Estimates for ideal, clean interfaces

| compound | method | work of separation per unit area [J/m²] |
|---|---|---|
| cubic TiW(110) [bcc (110)] grown on face-centered cubic Au(110) | ML-r2SCAN+rVV10 | 3.75 |